Crystal; Method; Remark; Result
SrZrO3/PbHf0.5Ge0.5O3 on LaInO3(001); an ML model of a dielectric-dependent hybrid + spin-orbit coupling; this method failed a lab check; conduction band offset of PbHf0.5Ge0.5O3 with respect to SrZrO3 -1.47 eV
La0.5Y0.5ScO3/LaGa0.25Y0.75O3 on NdGaO3(001); an ML model of a dielectric-dependent hybrid + spin-orbit coupling; this method failed a lab check; conduction band offset of LaGa0.25Y0.75O3 with respect to La0.5Y0.5ScO3 0.08 eV
β-(Al0.75In0.25)2O3/β-Ga2O3 on β-In0.5Ga1.5O3(−201); an ML model of a dielectric-dependent hybrid + spin-orbit coupling; this method failed a lab check; conduction band offset of β-Ga2O3 with respect to β-Al1.5In0.5O3 -1.10 eV
LaGa0.5Lu0.5O3/KNbO3 on Sr0.5Pb0.5Sn0.75Ti0.25O3(001); an ML model of a dielectric-dependent hybrid + spin-orbit coupling; this method failed a lab check; conduction band offset of KNbO3 with respect to LaGa0.5Lu0.5O3 -3.84 eV
K0.5Ag0.5NbO3/NaNbO3 on LaAl0.75In0.25O3(001); an ML model of a dielectric-dependent hybrid + spin-orbit coupling; this method failed a lab check; conduction band offset of NaNbO3 with respect to K0.5Ag0.5NbO3 0.30 eV
β-(In0.125Ga0.875)2O3/β-Al1.25In0.5Ga0.25O3 on β-Ga2O3(−201); an ML model of a dielectric-dependent hybrid + spin-orbit coupling; this method failed a lab check; conduction band offset of β-Al1.25In0.5Ga0.25O3 with respect to β-In0.25Ga1.75O3 0.67 eV
KNbO3/Na0.5Ag0.5NbO3 on AgNbO3(001); an ML model of a dielectric-dependent hybrid + spin-orbit coupling; this method failed a lab check; conduction band offset of Na0.5Ag0.5NbO3 with respect to KNbO3 0.24 eV
β-(Al0.25Ga0.75)2O3/β-Al0.5In0.25Ga1.25O3 on β-AlGaO3(001); an ML model of a dielectric-dependent hybrid + spin-orbit coupling; this method failed a lab check; conduction band offset of β-Al0.5In0.25Ga1.25O3 with respect to β-Al0.5Ga1.5O3 -0.27 eV
K0.5Ag0.5SbO3/Ba0.5Ca0.5Sn0.75Ge0.25O3 on KTaO3(001); an ML model of a dielectric-dependent hybrid + spin-orbit coupling; this method failed a lab check; conduction band offset of Ba0.5Ca0.5Sn0.75Ge0.25O3 with respect to K0.5Ag0.5SbO3 1.83 eV
Sr0.5Ca0.5SnO3/K0.5Ag0.5Nb0.5Sb0.5O3 on PbTiO3(001); an ML model of a dielectric-dependent hybrid + spin-orbit coupling; this method failed a lab check; conduction band offset of K0.5Ag0.5Nb0.5Sb0.5O3 with respect to Sr0.5Ca0.5SnO3 -0.03 eV
K0.5Ag0.5NbO3/Ba0.5Pb0.5Hf0.25Ti0.75O3 on BaHf0.25Ti0.75O3(001); an ML model of a dielectric-dependent hybrid + spin-orbit coupling; this method failed a lab check; conduction band offset of Ba0.5Pb0.5Hf0.25Ti0.75O3 with respect to K0.5Ag0.5NbO3 0.34 eV
β-Al1.25In0.5Ga0.25O3/β-Ga2O3 on β-In0.25Ga1.75O3(010); an ML model of a dielectric-dependent hybrid + spin-orbit coupling; this method failed a lab check; conduction band offset of β-Ga2O3 with respect to β-Al1.25In0.5Ga0.25O3 -0.47 eV
PbHfO3/Na0.5Ag0.5TaO3 on BaSnO3(001); an ML model of a dielectric-dependent hybrid + spin-orbit coupling; this method failed a lab check; conduction band offset of Na0.5Ag0.5TaO3 with respect to PbHfO3 -0.29 eV
β-In0.25Ga1.75O3/β-Al0.5In0.5GaO3 on β-AlIn0.25Ga0.75O3(010); an ML model of a dielectric-dependent hybrid + spin-orbit coupling; this method failed a lab check; conduction band offset of β-Al0.5In0.5GaO3 with respect to β-In0.25Ga1.75O3 0.12 eV
LaScO3/KTaO3 on Sr0.5Pb0.5SnO3(001); an ML model of a dielectric-dependent hybrid + spin-orbit coupling; this method failed a lab check; conduction band offset of KTaO3 with respect to LaScO3 -2.46 eV
CaZrO3/BiInO3 on La0.5Bi0.5AlO3(001); an ML model of a dielectric-dependent hybrid + spin-orbit coupling; this method failed a lab check; conduction band offset of BiInO3 with respect to CaZrO3 -1.25 eV
LaScO3/LaGa0.5In0.5O3 on SrHf0.5Ti0.5O3(001); an ML model of a dielectric-dependent hybrid + spin-orbit coupling; this method failed a lab check; conduction band offset of LaGa0.5In0.5O3 with respect to LaScO3 -0.93 eV
Ba0.5Sr0.5TiO3/Ba0.5Ca0.5TiO3 on La0.5Bi0.5ScO3(001); an ML model of a dielectric-dependent hybrid + spin-orbit coupling; this method failed a lab check; conduction band offset of Ba0.5Ca0.5TiO3 with respect to Ba0.5Sr0.5TiO3 -0.03 eV
BaHf0.25Sn0.75O3/Ba0.5Sr0.5Hf0.75Sn0.25O3 on BaSnO3(001); an ML model of a dielectric-dependent hybrid + spin-orbit coupling; this method failed a lab check; conduction band offset of Ba0.5Sr0.5Hf0.75Sn0.25O3 with respect to BaHf0.25Sn0.75O3 1.95 eV
Ca0.5Pb0.5SnO3/CaZr0.75Ti0.25O3 on Ba0.5Ca0.5HfO3(001); an ML model of a dielectric-dependent hybrid + spin-orbit coupling; this method failed a lab check; conduction band offset of CaZr0.75Ti0.25O3 with respect to Ca0.5Pb0.5SnO3 0.64 eV
YInO3/LaAl0.5Lu0.5O3 on LaGa0.5Bi0.5O3(001); an ML model of a dielectric-dependent hybrid + spin-orbit coupling; this method failed a lab check; conduction band offset of LaAl0.5Lu0.5O3 with respect to YInO3 1.73 eV
BaSn0.25Ti0.75O3/Sr0.5Pb0.5HfO3 on Ba0.5Pb0.5SnO3(001); an ML model of a dielectric-dependent hybrid + spin-orbit coupling; this method failed a lab check; conduction band offset of Sr0.5Pb0.5HfO3 with respect to BaSn0.25Ti0.75O3 1.65 eV
β-Al0.75In0.5Ga0.75O3/β-AlGaO3 on β-AlGaO3(010); an ML model of a dielectric-dependent hybrid + spin-orbit coupling; this method failed a lab check; conduction band offset of β-AlGaO3 with respect to β-Al0.75In0.5Ga0.75O3 1.32 eV